Machine-learning estimates for possibly hypothetical materials (not first-principles results).

According to ML-r2SCAN, PtRh2S4 in Fd-3m has a K_0 of 138 GPa.

According to ML-r2SCAN, tetragonal BaSrCu2Sn6Ir4 in P4/nmm has a K_0 of 100 GPa.